1. tetragonal NGa₂Cu₆ [P4/mmm, No. 123]: ML-r²SCAN formation energy per atom 0.00 eV/atom